Neural-network predictions for known or invented materials (not simulated directly):

Q: What does ML-r2SCAN give for Li and Cu on each other's sites in Li2CuF6 (Pnnm) (charge: 0)?
A: The energy to exchange two nearby atoms is 1.81 eV.

Task: estimate the ML-r2SCAN result for the (Si_Nb + Nb_Si) defect complex in hexagonal NbSi2 (P6222) (charge: 0).
Answer: energy to exchange two nearby atoms 4.93 eV

Q: What does ML-r2SCAN give for the (Mo_Zr + Zr_Mo) defect complex in monoclinic Zr8Mo2Ir (C2/m) (charge: 0)?
A: The energy to exchange two nearby atoms is 0.49 eV.

Q: What does ML-r2SCAN+rVV10 give for the (Ag_Se + Se_Ag) defect complex in orthorhombic AgAuSe (Cmcm) (charge: 0)?
A: The energy to exchange two nearby atoms is 1.81 eV.

Q: What does ML-r2SCAN+rVV10 give for the (Cd_Cu + Cu_Cd) defect complex in stannite-type Cu2CdSnTe4 (charge: 0)?
A: The energy to exchange two nearby atoms is 0.18 eV.

Q: What does ML-r2SCAN give for the (Ge_Cu + Cu_Ge) defect complex in tetragonal CuGeP2 (I-42d) (charge: 0)?
A: The energy to exchange two nearby atoms is 0.87 eV.

Task: estimate the ML-r2SCAN result for the (Zn_Cu + Cu_Zn) defect complex in tetragonal CuZn2 (I4/mcm) (charge: 0).
Answer: energy to exchange two nearby atoms 0.38 eV

Q: What does ML-r2SCAN+rVV10 give for the (Li_Ge + Ge_Li) defect complex in monoclinic LiSn7GeSbTe11 (P2) (charge: 0)?
A: The energy to exchange two nearby atoms is -0.03 eV.

Q: What does ML-r2SCAN give for the (In_Y + Y_In) defect complex in tetragonal Y7InN7 (P4/nmm) (charge: 0)?
A: The energy to exchange two nearby atoms is 2.72 eV.

Q: What does ML-r2SCAN give for Zn and Ir on each other's sites in Ba2IrZnN (P4/mmm) (charge: 0)?
A: The energy to exchange two nearby atoms is 2.42 eV.

Q: What does ML-r2SCAN give for the (Al_Sr + Sr_Al) defect complex in trigonal SrAl2C2 (P-3m1) (charge: 0)?
A: The energy to exchange two nearby atoms is 5.33 eV.

Task: estimate the ML-r2SCAN result for Hf and Al on each other's sites in HfAl9Co12N2 (I-43m) (charge: 0).
Answer: energy to exchange two nearby atoms 1.03 eV

Q: What does ML-r2SCAN give for the (Ti_Cs + Cs_Ti) defect complex in orthorhombic CsTiON (Pca21) (charge: 0)?
A: The energy to exchange two nearby atoms is 5.23 eV.

Task: estimate the ML-r2SCAN result for the (Zn_Si + Si_Zn) defect complex in hexagonal Zn2PtSi (P63/mmc) (charge: 0).
Answer: energy to exchange two nearby atoms 0.40 eV

Task: estimate the ML-r2SCAN result for the (Ca_Zr + Zr_Ca) defect complex in gittinsite (CaZrSi2O7) (charge: 0).
Answer: energy to exchange two nearby atoms 1.71 eV

Task: estimate the ML-r2SCAN+rVV10 result for the (Li_Au + Au_Li) defect complex in orthorhombic Li2BaAu3 (Cmcm) (charge: 0).
Answer: energy to exchange two nearby atoms 0.51 eV

Q: What does ML-r2SCAN give for Hf and Ti on each other's sites in TiHfO4 (I41md) (charge: 0)?
A: The energy to exchange two nearby atoms is -0.17 eV.

Q: What does ML-r2SCAN give for V and Si on each other's sites in Ru2VSi (P4/mmm) (charge: 0)?
A: The energy to exchange two nearby atoms is 0.58 eV.

Q: What does ML-r2SCAN+rVV10 give for the (Pt_S + S_Pt) defect complex in trigonal Mn2CrPtS6 (P321) (charge: 0)?
A: The energy to exchange two nearby atoms is 2.45 eV.

Q: What does ML-r2SCAN give for the (In_Pt + Pt_In) defect complex in monoclinic La4In4Pt3Au4 (Cm) (charge: 0)?
A: The energy to exchange two nearby atoms is 0.89 eV.

Q: What does ML-r2SCAN give for the (Cr_Ni + Ni_Cr) defect complex in cubic NiCr2Se4 (Fd-3m) (charge: 0)?
A: The energy to exchange two nearby atoms is 0.85 eV.

Q: What does ML-r2SCAN+U give for the interchange of one La atom and one V atom in orthorhombic LaV4O10 (Pmm2) (charge: 0)?
A: The energy to exchange two nearby atoms is 2.53 eV.

Task: estimate the ML-r2SCAN result for the (Co_Zn + Zn_Co) defect complex in tetragonal CoZn4 (I4/m) (charge: 0).
Answer: energy to exchange two nearby atoms 0.06 eV

Task: estimate the ML-r2SCAN result for the (Cd_Se + Se_Cd) defect complex in orthorhombic Cd2Be3Se4S (Cmc21) (charge: 0).
Answer: energy to exchange two nearby atoms 5.20 eV

Q: What does ML-r2SCAN give for the (Ga_Rh + Rh_Ga) defect complex in hexagonal GaRh3 (P-6m2) (charge: 0)?
A: The energy to exchange two nearby atoms is 0.61 eV.

Q: What does ML-r2SCAN give for the (Mg_Sn + Sn_Mg) defect complex in dolomite-type MgSn(BO3)2 (charge: 0)?
A: The energy to exchange two nearby atoms is 1.52 eV.

Task: estimate the ML-r2SCAN result for Fe and Mg on each other's sites in Mg3Cr2Fe18 (Fd-3m) (charge: 0).
Answer: energy to exchange two nearby atoms 0.61 eV

Q: What does ML-r2SCAN give for the (Cu_Ni + Ni_Cu) defect complex in monoclinic Ni7Cu3 (C2/m) (charge: 0)?
A: The energy to exchange two nearby atoms is -0.21 eV.

Task: estimate the ML-r2SCAN result for the (Ge_In + In_Ge) defect complex in monoclinic In7Ge3 (P21/m) (charge: 0).
Answer: energy to exchange two nearby atoms 0.31 eV

Task: estimate the ML-r2SCAN result for one indium and one neodymium atom with their lattice sites swapped in NdInO3 (neodymium indium oxide) (Pm) (charge: 0).
Answer: energy to exchange two nearby atoms 1.52 eV

Q: What does ML-r2SCAN+rVV10 give for the (As_Sb + Sb_As) defect complex in rhombohedral In4Ga8Sb3As9 (R3m) (charge: 0)?
A: The energy to exchange two nearby atoms is -0.26 eV.

Q: What does ML-r2SCAN give for the (Bi_Nb + Nb_Bi) defect complex in triclinic BiNbO4 (P-1) (charge: 0)?
A: The energy to exchange two nearby atoms is 1.94 eV.